Surrogate-model predictions for real and hypothetical materials (not first-principles results)

Lu<sub>6</sub>SO<sub>12</sub> (R-3, rhombohedral), temperature: 300 | ML-r²SCAN | isotope-pure κ<sub>ph</sub> at T = 300 K, averaged over directions (BTE, r2SCAN): 4.6 W/(m K)
GaTiAsO<sub>6</sub> (P-31c, trigonal) | ML-r²SCAN | isotope-pure κ<sub>ph</sub> at T = 300 K, averaged over directions (BTE, r2SCAN): 9.1 W/(m K)